Estimated by a model fitted to DFT

With ML-r2SCAN+rVV10, we obtain for a SrHg (100)/Hf5Te4 (100) junction a work of separation of 0.98 J/m².
With ML-r2SCAN+rVV10, we obtain for Fm-3m Ag(100) on Pbcn FeAl3Si2(001) a work of separation of 2.3 J/m².
With ML-r2SCAN+rVV10, we obtain for Cmcm NiB(111) on P63/mcm Hf5Ge3(0001) a work of separation of 3.17 J/m².
With ML-r2SCAN+rVV10, we obtain for Pnma SrHfO3(010) on P-421m BaTe3(001) a work of separation of 0.46 J/m².
Calculations on P63/mmc NiSb(10-11) on Cmcm ScGe(001) with ML-r2SCAN+rVV10 yield a work of separation of 2.5 J/m².
Calculations on a fcc Co (110)/AgAlTe2 (110) junction with ML-r2SCAN+rVV10 (remark: this method failed a lab check: work of separation) yield a work of separation of 2.01 J/m².
Calculations on Pnma LaLuO3(100) on I-42m Cu2ZnGeSe4(001) with ML-r2SCAN+rVV10 yield a work of separation of 0.8 J/m².
Calculations on a ZrH2 (112)/MgO (100) junction with ML-r2SCAN+rVV10 (remark: this method failed a lab check: work of separation) yield a work of separation of 0.94 J/m².